ML-r2SCAN+rVV10 with HSE06 band edges gives Pnma Ir2Si(010) on P63mc GaN(11-20) (remark: this method failed a lab check) a Φ_Bn of 1.11 eV.
ML-r2SCAN+rVV10 with HSE06 band edges predicts that LaBi(100) on Mg2Sn(110) (remark: this method failed a lab check) has a Φ_Bn of 0.14 eV.
ML-r2SCAN+rVV10 with HSE06 band edges predicts that Pm-3m MgAg(110) on C2/c SrGeO3(10-1) (remark: this method failed a lab check) has a Φ_Bn of 0.55 eV.
ML-r2SCAN+rVV10 with HSE06 band edges predicts that TaS2(0001) on RbTmS2(10-14), coincidence cell 2 (remark: this method failed a lab check; 4f levels left out) has a Φ_Bn of 2.90 eV.
ML-r2SCAN+rVV10 with HSE06 band edges predicts that Fm-3m Th(110) on P213 FeSi(110), fit 3 (remark: this method failed a lab check) has a Φ_Bn of 0.77 eV.
ML-r2SCAN+rVV10 with HSE06 band edges gives P6/mmm SrAg5(0001) on R-3c Ga2O3(0001) (remark: this method failed a lab check) a Φ_Bn of 0.76 eV.
ML-r2SCAN+rVV10 with HSE06 band edges gives LaCd(110) on cubic HfO2(111) (remark: this method failed a lab check) a Φ_Bn of 0.99 eV.
ML-r2SCAN+rVV10 with HSE06 band edges predicts that Fm-3m CoSi2(111) on Cmcm InPO4(001) (remark: this method failed a lab check) has a Φ_Bn of 1.84 eV.
ML-r2SCAN+rVV10 with HSE06 band edges predicts that ZrTe2(0001) on cubic CdSe(110), coincidence cell 3 (remark: this method failed a lab check) has a Φ_Bn of 0.38 eV.
ML-r2SCAN+rVV10 with HSE06 band edges predicts that Zr2InN(0001) on CaMg2Sb2(0001) (remark: this method failed a lab check) has a Φ_Bn of 0.14 eV.
ML-r2SCAN+rVV10 with HSE06 band edges gives PdTe2(0001) on BaSiO3(001) (remark: this method failed a lab check) a Φ_Bn of 4.18 eV.
ML-r2SCAN+rVV10 with HSE06 band edges predicts that Er(10-11) on ZnIn2Se4(100) (remark: this method failed a lab check; 4f levels left out) has a Φ_Bn of 0.20 eV.
ML-r2SCAN+rVV10 with HSE06 band edges predicts that P63/mmc NiSb(0001) on I4/m Ba2CaWO6(001), fit 2 (remark: this method failed a lab check) has a Φ_Bn of 0.81 eV.
ML-r2SCAN+rVV10 with HSE06 band edges gives hexagonal Co(0001) on cubic SrZrO3(100) (remark: this method failed a lab check) a Φ_Bn of 1.98 eV.
ML-r2SCAN+rVV10 with HSE06 band edges predicts that Pd(100) on Ba2NF(10-14) (remark: this method failed a lab check) has a Φ_Bn of 0.87 eV.
ML-r2SCAN+rVV10 with HSE06 band edges predicts that Nb3Au(111) on SnO(001) (remark: this method failed a lab check) has a Φ_Bn of -0.04 eV.
ML-r2SCAN+rVV10 with HSE06 band edges predicts that Ga(001) on CeO2(110) (remark: this method failed a lab check) has a Φ_Bn of 0.73 eV.
ML-r2SCAN+rVV10 with HSE06 band edges predicts that NiGe(101) on BaH2(001) (remark: this method failed a lab check) has a Φ_Bn of 1.23 eV.
ML-r2SCAN+rVV10 with HSE06 band edges gives Pnma NiSi(001) on P63/mmc CaIn2P2(0001) (remark: this method failed a lab check) a Φ_Bn of 1.11 eV.
ML-r2SCAN+rVV10 with HSE06 band edges predicts that I4/mcm CuAl2(101) on F-43m GaP(110) (remark: this method failed a lab check) has a Φ_Bn of 1.19 eV.
ML-r2SCAN+rVV10 with HSE06 band edges gives PrH2(111) on Co3O4(100) (remark: this method failed a lab check; 4f levels left out) a Φ_Bn of 1.30 eV.
ML-r2SCAN+rVV10 with HSE06 band edges predicts that R32 Ni3S2(10-11) on P63/mmc InSe(0001) (remark: this method failed a lab check) has a Φ_Bn of -0.14 eV.
ML-r2SCAN+rVV10 with HSE06 band edges predicts that I4/mmm In(001) on P-43m Cu3TaSe4(110) (remark: this method failed a lab check) has a Φ_Bn of 1.13 eV.
ML-r2SCAN+rVV10 with HSE06 band edges gives TiN(100) on cubic ZrO2(110) (remark: this method failed a lab check) a Φ_Bn of 0.90 eV.